{"formula": "RbPrCdS3", "sg": "Cmcm", "case": "S on Rb's site, in the growth that favours it most", "xc": "ML-r²SCAN+rVV10 with HSE06 band edges", "remark": "further charges may be stable", "formation energy for E_F in the middle of the band gap [eV]": 1.29}
{"formula": "orthorhombic F1 O3 Rb1 S1", "sg": "Pnma", "xc": "ML-DFT (r2SCAN)", "conduction-band effective mass [m_0]": 0.57}
{"formula": "monoclinic Br8 Hg1 Sn4", "sg": "C2/m", "xc": "ML-DFT (r2SCAN)", "ΔH_f [eV/atom]": -0.72}
{"formula": "rhombohedral Si1 Zn4", "sg": "R-3m", "xc": "ML-hybrid DFT (HSE06)", "estimated energy band gap [eV]": 0.00}
{"formula": "Ca3Nb6O11", "sg": "P-3m1", "case": "(0001) surface, from the bulk band edges", "xc": "ML-DFT (r2SCAN)", "ionization energy [eV]": 2.72}
{"formula": "rhenium(0001) in contact with potassium chloride (001)", "xc": "ML-r²SCAN+rVV10", "remark": "this method failed a lab check", "interfacial work of separation [J/m²]": 0.43}
{"formula": "monolayer Bi2Te3 on Fe(110)", "xc": "ML-r²SCAN+rVV10 with HSE06 band edges", "remark": "this method failed a lab check", "electron Schottky barrier [eV]": -0.71}
{"formula": "Pm-3m yttrium hexaboride (110)/R-3c indium borate (10-11) interface", "xc": "ML-r²SCAN+rVV10", "remark": "this method failed a lab check", "interfacial work of separation [J/m²]": 1.97}
{"formula": "(10-1)-oriented monoclinic Pd2 Pt3 V1 surface", "sg": "P2_1/m", "xc": "ML-DFT (r2SCAN)", "CH3 adsorption energy (r2SCAN) [eV]": 0.19}
{"formula": "BaHf11", "sg": "I41/amd", "case": "(110) surface", "xc": "ML-DFT (r2SCAN)", "surface formation energy [J/m²]": 1.32}
{"formula": "trigonal Cr2 Li1 O8 Rb3", "sg": "P-3m1", "xc": "ML-hybrid DFT (HSE06)", "ion-clamped dielectric constant": 2.77}
{"formula": "Ti3V2GaBi6O3", "sg": "R3m", "xc": "ML-DFT (r2SCAN)", "shear modulus [GPa]": 21.3}